Values estimated by a neural network for materials that may not exist (not first-principles results).

With ML-HSE06, we obtain for RbKGe2Bi2 in Pna21 an estimated band gap of 1.08 eV.